Machine-learning estimates, not calculations

ML-estimated r2SCAN+rVV10 run on hexagonal Ti (0001) covered by cubic Nb3Ge (100) finished: work per unit area to separate the interface into two free surfaces = 4.3 J/m2
ML-estimated r2SCAN+rVV10 run on Fm-3m LiI(100) on Pnnm OsSb2(101) finished: work per unit area to separate the interface into two free surfaces = 0.4 J/m2
ML-estimated r2SCAN+rVV10 run on hexagonal Hf5Si3 (10-10) covered by hexagonal V2AlC (0001) finished: work per unit area to separate the interface into two free surfaces = 4.8 J/m2
ML-estimated r2SCAN+rVV10 run on orthorhombic YGe3 (010) covered by orthorhombic Ta3S2 (010) finished: work per unit area to separate the interface into two free surfaces = 1.6 J/m2
ML-estimated r2SCAN+rVV10 run on rhombohedral BaGeF6 (10-10) covered by rock-salt NaI (100) finished: work per unit area to separate the interface into two free surfaces = 0.2 J/m2
ML-estimated r2SCAN+rVV10 run on trigonal SnS2 (0001) covered by rhombohedral HgIn (10-14) (remark: this method failed a lab check: work of separation) finished: work per unit area to separate the interface into two free surfaces = 0.5 J/m2
ML-estimated r2SCAN+rVV10 run on monoclinic AlNbO4 (110) covered by hexagonal Mg (10-11) (remark: this method failed a lab check: work of separation) finished: work per unit area to separate the interface into two free surfaces = 1.4 J/m2
ML-estimated r2SCAN+rVV10 run on CsCl-type TbZn (110) covered by tetragonal WSi2 (101) finished: work per unit area to separate the interface into two free surfaces = 3.1 J/m2
ML-estimated r2SCAN+rVV10 run on tetragonal Ba3In2O6 (001) covered by orthorhombic YCuS2 (100) finished: work per unit area to separate the interface into two free surfaces = 0.6 J/m2
ML-estimated r2SCAN+rVV10 run on cubic Xe (110) covered by cubic KCl (110) finished: work per unit area to separate the interface into two free surfaces = 0.1 J/m2
ML-estimated r2SCAN+rVV10 run on tetragonal LaOF (001) covered by orthorhombic Ta5B6 (111) (remark: this method failed a lab check: work of separation) finished: work per unit area to separate the interface into two free surfaces = 1.5 J/m2
ML-estimated r2SCAN+rVV10 run on Fddd TiGe2(010) on R-3c Ti2O3(0001) finished: work per unit area to separate the interface into two free surfaces = 2 J/m2
ML-estimated r2SCAN+rVV10 run on tetragonal PbTiO3 (100) covered by cubic RuAl (110) (remark: this method failed a lab check: work of separation) finished: work per unit area to separate the interface into two free surfaces = 1.9 J/m2
ML-estimated r2SCAN+rVV10 run on Fm-3m Yb(111) on P3121 GaAsO4(0001) (remark: this method failed a lab check: work of separation) finished: work per unit area to separate the interface into two free surfaces = 3.5 J/m2
ML-estimated r2SCAN+rVV10 run on tetragonal BaS3 (001) covered by rhombohedral SrNiF6 (10-10) finished: work per unit area to separate the interface into two free surfaces = 1.1 J/m2
ML-estimated r2SCAN+rVV10 run on tetragonal Mo2B (001) covered by cubic FeRh (100) finished: work per unit area to separate the interface into two free surfaces = 4.5 J/m2
ML-estimated r2SCAN+rVV10 run on tetragonal FePt (100) covered by orthorhombic Co2Si (001) finished: work per unit area to separate the interface into two free surfaces = 5.2 J/m2
ML-estimated r2SCAN+rVV10 run on anti-ThCr2Si2-type Gd2BiO2 (103) covered by β′-NbRu (111) finished: work per unit area to separate the interface into two free surfaces = 2.6 J/m2
ML-estimated r2SCAN+rVV10 run on trigonal La2O3 (0001) covered by tetragonal Nb4O5 (201) (remark: this method failed a lab check: work of separation) finished: work per unit area to separate the interface into two free surfaces = 1.5 J/m2
ML-estimated r2SCAN+rVV10 run on A15 Nb3Te (100) covered by fcc Pd (100) finished: work per unit area to separate the interface into two free surfaces = 4.4 J/m2
ML-estimated r2SCAN+rVV10 run on β-Ta2N (10-10) covered by cubic RuAl (111) finished: work per unit area to separate the interface into two free surfaces = 5.3 J/m2
ML-estimated r2SCAN+rVV10 run on cubic InP (110) covered by rhombohedral RbSmS2 (0001) finished: work per unit area to separate the interface into two free surfaces = 0.2 J/m2
ML-estimated r2SCAN+rVV10 run on tetragonal ZnSnP2 (110) covered by CsCl-type ThTe (110) (remark: this method failed a lab check: work of separation) finished: work per unit area to separate the interface into two free surfaces = 1.8 J/m2
ML-estimated r2SCAN+rVV10 run on cubic Rb2TeCl6 (110) covered by cubic V3Sb (100) (remark: this method failed a lab check: work of separation) finished: work per unit area to separate the interface into two free surfaces = 1.3 J/m2
ML-estimated r2SCAN+rVV10 run on benitoite-type BaTiSi3O9 (0001) covered by cubic RhSi (111) (remark: this method failed a lab check: work of separation) finished: work per unit area to separate the interface into two free surfaces = 1.7 J/m2
ML-estimated r2SCAN+rVV10 run on Cmcm HfTe5(010) on F-43m ZnSe(111)A (remark: this method failed a lab check: work of separation) finished: work per unit area to separate the interface into two free surfaces = 0.3 J/m2
ML-estimated r2SCAN+rVV10 run on interface between Au (001) and NaTaO3 (010) (remark: this method failed a lab check: a work of adhesion's change between two substrates) finished: reversible work per unit area to separate the interface into two free surfaces = 0.6 J/m2
ML-estimated r2SCAN+rVV10 run on tetragonal RuIn3 (101) covered by hexagonal Tc (0001) (remark: this method failed a lab check: work of separation) finished: work per unit area to separate the interface into two free surfaces = 2.8 J/m2
ML-estimated r2SCAN+rVV10 run on tetragonal ZrO2 (001) covered by antiperovskite Ti3InN (100) (remark: this method failed a lab check: work of separation) finished: work per unit area to separate the interface into two free surfaces = 2 J/m2
ML-estimated r2SCAN+rVV10 run on hexagonal PtSn (10-11) covered by bcc Na (110) finished: work per unit area to separate the interface into two free surfaces = 1.8 J/m2
ML-estimated r2SCAN+rVV10 run on tetragonal BaWO4 (001) covered by cubic Ca (110) (remark: this method failed a lab check: work of separation) finished: work per unit area to separate the interface into two free surfaces = 0.8 J/m2
ML-estimated r2SCAN+rVV10 run on rhombohedral Bi2Te2Se (0001) covered by hexagonal NiSb (10-10) (remark: this method failed a lab check: work of separation) finished: work per unit area to separate the interface into two free surfaces = 0.3 J/m2